Machine-learning estimates, not calculations

F-43m aluminum arsenide (110) deposited on I4/mmm Sr4P2O(001) by estimated r2SCAN+rVV10 => ideal work of separation (W_sep) 0.65 J m-2
P63/mmc titanium monoselenide (10-10) deposited on Pm-3n V3Ge(110) by estimated r2SCAN+rVV10 => ideal work of separation (W_sep) 3.23 J m-2
P6/mmm YCo5(0001) deposited on R-3m GST124(0001) by estimated r2SCAN+rVV10 (remark: this method failed a lab check: work of separation) => ideal work of separation (W_sep) 1.61 J m-2
Cmce Ga(100) on Fd-3m TiW(100) [bcc (100)] by estimated r2SCAN+rVV10 => ideal work of separation (W_sep) 3.45 J m-2
Fm-3m LaMg3(100) deposited on Pm-3m lanthanum aluminate (110) by estimated r2SCAN+rVV10 (remark: this method failed a lab check: work of separation) => ideal work of separation (W_sep) 1.29 J m-2
hafnium carbide (001) (rock salt structure) covered by rhenium(0001) by estimated r2SCAN+rVV10 (remark: this method has passed no lab check, and failed one on pairs that react) => separation work 3.47 J m-2
Fm-3m LaH2(111) on Cmcm TlI(010) by estimated r2SCAN+rVV10 (remark: this method failed a lab check: work of separation) => ideal work of separation (W_sep) 0.56 J m-2
Pbcn W2C(101) on Im-3m Fe(111) by estimated r2SCAN+rVV10 => ideal work of separation (W_sep) 4.8 J m-2
Im-3m Li(111) on Fm-3m Th(111) by estimated r2SCAN+rVV10 => ideal work of separation (W_sep) 1.29 J m-2
Pm-3m SrHg(111) deposited on Pm-3m Pd3Sn(100) by estimated r2SCAN+rVV10 => ideal work of separation (W_sep) 2.55 J m-2
Pm-3m YAg(100) deposited on P63/mmc Ta2GaC(0001) by estimated r2SCAN+rVV10 => ideal work of separation (W_sep) 3.46 J m-2
Fm-3m SnF3(111) deposited on P-3m1 SrZn2As2(0001) by estimated r2SCAN+rVV10 => ideal work of separation (W_sep) 0.54 J m-2
F-43m beryllium sulfide (110) deposited on Pn-3m cuprous oxide (110) by estimated r2SCAN+rVV10 => ideal work of separation (W_sep) 1.2 J m-2
Fm-3m gold(100) deposited on R32 trinickel diselenide (10-11) by estimated r2SCAN+rVV10 => ideal work of separation (W_sep) 1.54 J m-2
Fm-3m palladium(111) deposited on P42/mnm tantalum dioxide (100) by estimated r2SCAN+rVV10 => ideal work of separation (W_sep) 2.14 J m-2
F-43m indium phosphide (111)A deposited on R-3m strontium nitride iodide (0001) by estimated r2SCAN+rVV10 => ideal work of separation (W_sep) 0.56 J m-2